Estimated by a model fitted to DFT

{"formula": "Hf0.5Zr0.5O2 in hafnia's polar orthorhombic form, with Hf and Zr in alternate (001) planes", "case": "La-on-Zr substitution immediately neighbouring Na substituting for Zr", "xc": "ML-HSE06", "energy gain upon La_Zr(-1) + Na_Zr(-1) → La_Zr–Na_Zr(-2) [eV]": 0.26}